compound  space group  theory  elastic constant (C11) [GPa]
MnGe3Pd8O24  P3  ML-r2SCAN meta-GGA  270
strontium copper zinc sulfide Sr2Cu2Zn2S5  C2/m  ML-r2SCAN meta-GGA  108
MgTi4Pd5 intermetallic  P4/mmm  ML-r2SCAN meta-GGA  236
SnCoPt2 intermetallic  P4/mmm  ML-r2SCAN meta-GGA  294
KInSb4  Pnma  ML-r²SCAN+rVV10  47
Y4MnP3  P63/mmc  ML-r²SCAN+rVV10  145
RhBi2  Pa-3  ML-r²SCAN+rVV10  155
praseodymium gallium oxide Pr3GaO6  Cmc2_1  ML-r2SCAN meta-GGA  213
Tm2IrGa3 intermetallic  P6_3/mmc  ML-r2SCAN meta-GGA  201
lithium germanide Li2Ge  Im-3m  ML-r2SCAN meta-GGA  71
yttrium strontium germanide YSrGe  Cmme  ML-r2SCAN meta-GGA  79
K2PF7  C2/c  ML-r2SCAN meta-GGA  40
zinc magnesium sulfide ZnMg6S4  Cmcm  ML-r2SCAN meta-GGA  101
Y4PtAu3 intermetallic  R-3m  ML-r2SCAN meta-GGA  145
lanthanum gold boride LaAuB2  I-4m2  ML-r2SCAN meta-GGA  209
C16H12N2O5Sn  P2_1  ML-r²SCAN+rVV10  26
LaHfAl6 intermetallic  P4/mmm  ML-r2SCAN meta-GGA  158
barium iron germanide BaFeGe  P4/nmm  ML-r2SCAN meta-GGA  83
Ba2CuZnS2Se2  I4mm  ML-r2SCAN meta-GGA  88
silver tantalum vanadium sulfide Ag15Ta2V3S20  P-42m  ML-r²SCAN+rVV10  43
Mg4NiCu2  R-3m  ML-r2SCAN meta-GGA  113
Sm3Mg3InRh3 intermetallic  R-3m  ML-r2SCAN meta-GGA  121
thiospinel LiTi2S4  -  ML-r2SCAN meta-GGA  101
Rb4AlSiAgF12  Fm-3m  ML-r2SCAN meta-GGA  70
Sb2PtAg3  Pmm2  ML-r2SCAN meta-GGA  124
potassium lithium manganese fluoride K2LiMnF6  I4/mmm  ML-r²SCAN+U  92
Hf2TiPt intermetallic  P4/mmm  ML-r2SCAN meta-GGA  197
Remeika phase Y3Co4Ge13  -  ML-r2SCAN meta-GGA  209
Na4Mg(P2S6)2  C2/c  ML-r²SCAN+rVV10  39
Sr5ZnGa2 intermetallic  I4/mcm  ML-r2SCAN meta-GGA  38
C24H16Br4Zr2FeN8  P-1  ML-r²SCAN+rVV10  34
strontium lanthanum iron oxide Sr2LaFeO5  P2_1/c  ML-r²SCAN+U  145